compound & space group & case & functional & result \\
\hline
trigonal AlLaO$_{6}$Te & #163 & 300 K & ML-r2SCAN & lattice thermal conductivity along [001] 6.7 W m⁻¹ K⁻¹ \\
tetragonal HoNiSb$_{2}$ & #129 & - & ML-r2SCAN & ρλ along the most favorable axis 13.1 ×10⁻¹⁶ Ω m² \\